Estimated by a model fitted to DFT

ML-estimated r2SCAN+rVV10 predicts that Al (110) on top of Ta₃AlC₂ (0001) has a separation work of 3.6 J m-2.